| Compound | Theory | Remark | Contact angle [degrees] |
|---|---|---|---|
| Ce(001) on BeO(10−10) (wurtzite structure) | ML-r2SCAN+rVV10 | this method failed a lab check | 111 |
| K-ended KMgF3(001) (cubic perovskite type) covered by CoAl(110) | ML-r2SCAN+rVV10 | this method failed a lab check | 153 |
| Pb(001) on Ti2N(110) (anti-rutile structure) | ML-r2SCAN+rVV10 | this method failed a lab check | 0 |
| RuB2(210) (ruthenium diboride type) covered by Au(111) | ML-r2SCAN+rVV10 | this method failed a lab check | 3 |
| MgSiN2(100) (β-NaFeO2 type) covered by CuPd(110) | ML-r2SCAN+rVV10 | this method failed a lab check | 83 |
| RuSi(110) (caesium chloride type) covered by Rh(001) | ML-r2SCAN+rVV10 | this method failed a lab check | 51 |
| MoO2(010) (tugarinovite type) covered by CuZn(110) | ML-r2SCAN+rVV10 | this method failed a lab check | 114 |
| Sc2O3(110) (bixbyite type) covered by Ag(111) | ML-r2SCAN+rVV10 | this method failed a lab check | 110 |
| TiO2(100) (rutile structure) covered by La(001) | ML-r2SCAN+rVV10 | this method failed a lab check | 10 |
| TiSi2(001) (C49 structure) covered by Ni(111) | ML-r2SCAN+rVV10 | this method failed a lab check | 44 |
| N-ended TaN(11−21) (ε-TaN structure) covered by Mo(110) | ML-r2SCAN+rVV10 | this method failed a lab check | 80 |
| YTaO4(−111) (M′-fergusonite type) covered by CuZn(110) | ML-r2SCAN+rVV10 | this method failed a lab check | 127 |
| ScPO4(100) (zircon type) covered by Ir(111) | ML-r2SCAN+rVV10 | this method failed a lab check | 138 |
| Ta-ended Ta2N(0001) (ε-Fe2N type) covered by Ir(001) | ML-r2SCAN+rVV10 | this method failed a lab check | 11 |
| C-ended W2C(110) (ζ-Fe2N type) covered by Fe(110) | ML-r2SCAN+rVV10 | this method failed a lab check | 69 |
| MoO2(−101) (tugarinovite type) covered by Nb(110) | ML-r2SCAN+rVV10 | this method failed a lab check | 65 |
| C-ended W2C(110) (ζ-Fe2N type) covered by Pb(001) | ML-r2SCAN+rVV10 | this method failed a lab check | 0 |
| YF3(111) (β-YF3 type) covered by Cd(0001) | ML-r2SCAN+rVV10 | this method failed a lab check | 99 |
| TiN(001) on PtCoO2(01−12) (delafossite structure) | ML-r2SCAN+rVV10 | this method failed a lab check | 78 |
| Pb(111) on TiO2-ended SrTiO3(001) (cubic perovskite structure) | ML-r2SCAN+rVV10 | this method failed a lab check | 78 |
| ZnWO4(010) (wolframite type) covered by RuAl(110) | ML-r2SCAN+rVV10 | this method failed a lab check | 125 |
| HfO2(111) (baddeleyite structure) covered by Zn(0001) | ML-r2SCAN+rVV10 | this method failed a lab check | 88 |
| Cu(001) on SnO2(110) (rutile structure) | ML-r2SCAN+rVV10 | this method failed a lab check | 98 |
| SrO(110) (rock salt type) covered by Ga(010) | ML-r2SCAN+rVV10 | this method failed a lab check | 76 |
| ReB2(10−10) (rhenium diboride type) covered by RuAl(110) | ML-r2SCAN+rVV10 | this method failed a lab check | 37 |
| HfC(110) (rock salt type) covered by In(101) | ML-r2SCAN+rVV10 | this method failed a lab check | 0 |
| YPO4(100) (zircon type) covered by CuZn(110) | ML-r2SCAN+rVV10 | this method failed a lab check | 127 |
| MgAl2O4(001) (spinel type) covered by Pb(001) | ML-r2SCAN+rVV10 | this method failed a lab check | 102 |
| W2C(101) (ζ-Fe2N type) covered by Ta(110) | ML-r2SCAN+rVV10 | this method failed a lab check | 43 |
| SrF2(110) (fluorite type) covered by Ag(001) | ML-r2SCAN+rVV10 | this method failed a lab check | 132 |
| YVO4(110) (zircon type) covered by Ru(0001) | ML-r2SCAN+rVV10 | this method failed a lab check | 129 |
| Mo2B(101) (CuAl2 type) covered by CuAu(101) | ML-r2SCAN+rVV10 | this method failed a lab check | 0 |